Surrogate-model predictions

rhombohedral MgPdF6(01-12)/tetragonal Li2CN2(101) stack / ML-r2SCAN+rVV10 / ideal work of separation (W_sep) 0.7 J/m²
cubic MgAu(100)/body-centered cubic Nb(110) stack / ML-r2SCAN+rVV10 / ideal work of separation (W_sep) 3.2 J/m²
cation-ordered rock-salt Li3NbO4(110)/tetragonal AgInSe2(110) stack / ML-r2SCAN+rVV10 / ideal work of separation (W_sep) 0.6 J/m²
tetragonal TiAl3(112)/cubic RuAl(110) stack / ML-r2SCAN+rVV10 / ideal work of separation (W_sep) 4.5 J/m²
orthorhombic PbBr2(001)/tetragonal BaS3(101) stack / ML-r2SCAN+rVV10 / ideal work of separation (W_sep) 0.5 J/m²
rhombohedral RbLaO2(10-14)/tetragonal BiOF(001) stack / ML-r2SCAN+rVV10 / ideal work of separation (W_sep) 0.7 J/m²
R-3m Ti5Al2C3(0001) on Pm-3m TmTl(111) / ML-r2SCAN+rVV10 / ideal work of separation (W_sep) 2.9 J/m²
orthorhombic Cr3C2(001)/cubic SrS(100) stack / ML-r2SCAN+rVV10 (remark: this method failed a lab check: work of separation) / ideal work of separation (W_sep) 1.3 J/m²
cubic Ba3SnO(100)/tetragonal NbP(001) stack / ML-r2SCAN+rVV10 / ideal work of separation (W_sep) 2.1 J/m²
cubic YZn(111)/orthorhombic SiSe2(010) stack / ML-r2SCAN+rVV10 (remark: this method failed a lab check: work of separation) / ideal work of separation (W_sep) 2 J/m²
TiO2(110) (P42/mnm)/orthorhombic Rb2S3(110) stack / ML-r2SCAN+rVV10 / ideal work of separation (W_sep) 0.4 J/m²
tetragonal Mo2N(001)/cubic PbF2(111) stack / ML-r2SCAN+rVV10 (remark: this method failed a lab check: work of separation) / ideal work of separation (W_sep) 1.1 J/m²
D0a Cu3Al(021)/orthorhombic SrCaSn(001) stack / ML-r2SCAN+rVV10 (remark: this method failed a lab check: work of separation) / ideal work of separation (W_sep) 1.7 J/m²
Cmcm SrSn(010) on P42/mnm TaO2(101) / ML-r2SCAN+rVV10 / ideal work of separation (W_sep) 1.1 J/m²
Cmcm YGe(010) on F-43m ZnS(110) / ML-r2SCAN+rVV10 (remark: this method failed a lab check: work of separation) / ideal work of separation (W_sep) 1.1 J/m²
trigonal SrSb2O6(10-12)/anosovite-type Ta3N5(110) stack / ML-r2SCAN+rVV10 / ideal work of separation (W_sep) 1.7 J/m²
orthorhombic Sr2PdO3(001)/orthorhombic Ag2BaSnS4(010) stack / ML-r2SCAN+rVV10 / ideal work of separation (W_sep) 0.4 J/m²
P63/mmc AgCoO2(10-10) on R-3m SrCN2(01-12) / ML-r2SCAN+rVV10 / ideal work of separation (W_sep) 0.9 J/m²
orthorhombic BaMgF4(010)/cubic KZnF3(110) stack / ML-r2SCAN+rVV10 / ideal work of separation (W_sep) 0.7 J/m²
D0a Cu3Al(021)/trigonal Sc2C(01-11) stack / ML-r2SCAN+rVV10 / ideal work of separation (W_sep) 2.5 J/m²
I41/amd Sn(110) on Fm-3m ThN(111) / ML-r2SCAN+rVV10 / ideal work of separation (W_sep) 2.4 J/m²
Pt(001) on top of K-terminated KMgF3(001) / ML-r2SCAN+rVV10 (remark: this method failed a lab check: a work of adhesion's change between two substrates) / separation work 0.4 J/m²
rhombohedral KTbS2(10-14)/orthorhombic PbO(100) stack / ML-r2SCAN+rVV10 / ideal work of separation (W_sep) 0.3 J/m²
tetragonal CrO2(100)/orthorhombic BaAg2(112) stack / ML-r2SCAN+rVV10 / ideal work of separation (W_sep) 2.1 J/m²
Fe(110) on top of C-terminated Ti3AlC(001) / ML-r2SCAN+rVV10 (remark: this method has passed no lab check, and failed one on pairs that react) / separation work 4 J/m²
Fd-3m LaRu2(111) on C2/c Nb2O5(100) / ML-r2SCAN+rVV10 (remark: this method failed a lab check: work of separation) / ideal work of separation (W_sep) 2.2 J/m²
Fm-3m PrN(100) on Pnma SrCO3(101) / ML-r2SCAN+rVV10 / ideal work of separation (W_sep) 0.6 J/m²
cubic C(111)/half-Heusler YPtSb(110) stack / ML-r2SCAN+rVV10 / ideal work of separation (W_sep) 3.3 J/m²
body-centered cubic Na(110)/cubic LaPd3(100) stack / ML-r2SCAN+rVV10 / ideal work of separation (W_sep) 1.7 J/m²
P63/mmc Hf2S(10-12) on P-3m1 CaZn2As2(10-11) / ML-r2SCAN+rVV10 (remark: this method failed a lab check: work of separation) / ideal work of separation (W_sep) 1.9 J/m²
hexagonal La(0001)/cubic ScAl3(111) stack / ML-r2SCAN+rVV10 / ideal work of separation (W_sep) 2.1 J/m²
fcc Cu(110)/rhombohedral PdCoO2(0001) stack / ML-r2SCAN+rVV10 / ideal work of separation (W_sep) 4.2 J/m²